Estimates for ideal, clean interfaces

Compound & Method & Remark & Work of separation [J m-2] \\
\hline
NbB$_2$(10$\bar{1}$1)/Ta$_2$Si(211) interface & ML-predicted r²SCAN+rVV10 & - & 3.9 \\
Ti$_2$InN(0001)/Zr$_5$Si$_3$(0001) interface & ML-predicted r²SCAN+rVV10 & - & 4.3 \\
NbC(100)/PaAs(100) interface & ML-predicted r²SCAN+rVV10 & - & 1.7 \\
Im-3m Mo(110) on P21/c La2Si2O7(011) & ML-predicted r²SCAN+rVV10 & this method failed a lab check: work of separation & 1 \\
Im-3m Fe(110) on Pnma SrRuO3(010) & ML-predicted r²SCAN+rVV10 & - & 3.5 \\
LiC(101)/BiNbO$_4$(110) interface & ML-predicted r²SCAN+rVV10 & - & 0.8 \\
YSi(111)/K$_2$SO$_4$(001) interface & ML-predicted r²SCAN+rVV10 & this method failed a lab check: work of separation & 0.4 \\
MnAs(10$\bar{1}$0)/Y$_6$WO$_{12}$(11$\bar{2}$0) interface & ML-predicted r²SCAN+rVV10 & this method failed a lab check: work of separation & 0.7 \\
Pm-3n Mo3Ga(110) on Pm-3m Ti3AlN(100) & ML-predicted r²SCAN+rVV10 & - & 3.7 \\
fcc Co(110)/DyCl$_3$(001) interface & ML-predicted r²SCAN+rVV10 & this method failed a lab check: work of separation & 0.9 \\
NbB$_2$(0001)/PtCoO$_2$(0001) interface & ML-predicted r²SCAN+rVV10 & - & 7 \\
Os(0001) on V2O5(001) (shcherbinaite structure) & ML-predicted r²SCAN+rVV10 & this method failed a lab check: a work of adhesion's change between two substrates & 1.1 \\
P-3m1 Li2CeP2(0001) on P42/nmc ZrO2(001) & ML-predicted r²SCAN+rVV10 & - & 0.9 \\
ScGe$_2$(010)/Gd$_3$NbO$_7$(010) interface & ML-predicted r²SCAN+rVV10 & this method failed a lab check: work of separation & 1.1 \\
CsAu(110)/AlAs(110) interface & ML-predicted r²SCAN+rVV10 & - & 0.7 \\
CaO$_2$(001)/GaP(110) interface & ML-predicted r²SCAN+rVV10 & - & 1.8 \\
CoGe(110)/CuBSe$_2$(101) interface & ML-predicted r²SCAN+rVV10 & this method failed a lab check: work of separation & 1.8 \\
Fd-3m Si(111) on P3221 CaIr2P2(0001) & ML-predicted r²SCAN+rVV10 & - & 2.8 \\
Pm-3m FeNi3(110) on P-6m2 TaN(10-11) & ML-predicted r²SCAN+rVV10 & - & 4.2 \\
Pm-3m ErMg(111) on Fd-3m Si(111) & ML-predicted r²SCAN+rVV10 & this method failed a lab check: work of separation & 3.2 \\
InTe(100)/Ca$_4$As$_2$O(001) interface & ML-predicted r²SCAN+rVV10 & this method failed a lab check: work of separation & 0.9 \\
AgAlTe$_2$(110)/Rb$_2$ZnCl$_4$(010) interface & ML-predicted r²SCAN+rVV10 & - & 0.4 \\
P6/mmm ScB2(11-20) on Cmcm HfGe2(010) & ML-predicted r²SCAN+rVV10 & - & 3.1 \\
Mg(0001)/SrCaSi(001) interface & ML-predicted r²SCAN+rVV10 & this method failed a lab check: work of separation & 1 \\